Estimates, from a fitted model

Columns: ML-estimated formation enthalpy [eV/atom]; ML-estimated thermal conductivity [W/m·K]; ML-estimated melting point [K]; ML-estimated average atomic volume [Å³ per atom]
Y2As3: -1.2 3.01 1758 22.5
PtSe2Zn20: -0.24 18.4 999 16.28
Al0.6Y0.4N: -1.7 5.8 2185 12.38
KSe3: -0.56 0.98 607 29.5
Cs3KMo2O8: -2.2 1.23 1155 21.3
Ga2NiBr8: -0.9 0.90 527 30.4
Mn0.08Rh1.92S3O12: -1.3 5.5 1055 12.53
Li1.2Sn0.8: -0.37 19.5 897 19.71
LuNa4: 0.08 47.2 500 38.8
Tb54Os17: -0.28 2.46 1500 26.3
Ti2FeGe: -0.53 10.1 1640 14.57
TaN0.047C0.893: -0.74 40.3 3789 11.06
Mn2Al: -0.20 20.4 1540 12.41
TaPb3: 0.11 7.1 996 25.2
AsI4: -0.09 0.64 404 41.1
RhBr3: -0.59 1.96 730 25.5